Machine-learning estimates, not calculations

crystal; functional; remark; work of separation [J/m²]
YB-terminated YB2(11−21) with a Pd(111) overlayer; surrogate r2SCAN+rVV10; this method has passed no lab check, and failed one on pairs that react; 4.14
IrO2(101) with a Ta(110) overlayer; surrogate r2SCAN+rVV10; this method has passed no lab check, and failed one on pairs that react; 5.6
MoN(11-20)/PrB6(111); surrogate r2SCAN+rVV10; -; 2.76
CuAlS2(101)/rhombohedral MoS2(0001); surrogate r2SCAN+rVV10; -; 0.27
Pt2Ge(10-11)/AuSn4(110); surrogate r2SCAN+rVV10; -; 2.36
MnBi(10-10)/CuGaO2(01-12); surrogate r2SCAN+rVV10; this method failed a lab check: work of separation; 0.72
Ba4Ta2O9(0001)/hexagonal GaN(10-10); surrogate r2SCAN+rVV10; -; 0.94
Ge(111)/La2O2Te(101); surrogate r2SCAN+rVV10; -; 0.68
hexagonal MoTe2(0001)/ilmenite-type CaSnO3(0001); surrogate r2SCAN+rVV10; -; 0.35
HfN(100)/NaMgAs(001); surrogate r2SCAN+rVV10; this method failed a lab check: work of separation; 0.67
BaZrO3(110)/Ag2SeO4(011); surrogate r2SCAN+rVV10; -; 1.48
Fm-3m Ag(110) on Fm-3m Ba2MgWO6(100); surrogate r2SCAN+rVV10; this method failed a lab check: work of separation; 0.99
PdCoO2(01-12)/Li(100); surrogate r2SCAN+rVV10; -; 2.55
P6/mmm YSi2(11-20) on P21/m NbSe3(10-1); surrogate r2SCAN+rVV10; -; 0.58
LaZn(100)/Hf(10-10); surrogate r2SCAN+rVV10; -; 2.9
Cr5B3(001)/Sr3V2O8(01-12); surrogate r2SCAN+rVV10; this method failed a lab check: work of separation; 1.59
Mo5Si3(101) with a Mg(0001) overlayer; surrogate r2SCAN+rVV10; this method has passed no lab check, and failed one on pairs that react; 2.35
Hf2Ge(211)/MoGe2(100); surrogate r2SCAN+rVV10; -; 3.38
BeF2(10-10)/monoclinic HfO2(10-1); surrogate r2SCAN+rVV10; -; 1.79
V3B4(001)/YPd3(100); surrogate r2SCAN+rVV10; -; 5.17
Ni2Si(101)/Mo(110); surrogate r2SCAN+rVV10; -; 4.79
Im-3m V(110) on Fm-3m NiSi2(111); surrogate r2SCAN+rVV10; -; 3.92
TiB(001)/bcc W(100); surrogate r2SCAN+rVV10; -; 7.29
VC(110) with a V(110) overlayer; surrogate r2SCAN+rVV10; this method has passed no lab check, and failed one on pairs that react; 6.19